Surrogate-model predictions for possibly hypothetical materials:

ML-r2SCAN+rVV10 with HSE06 band edges predicts that the point defect S_Mn in MnTi2S6 (P-31m) (under the most favorable growth conditions for the defect) (remark: further charges may be stable) has a formation energy with Fermi level in mid gap of 1.57 eV.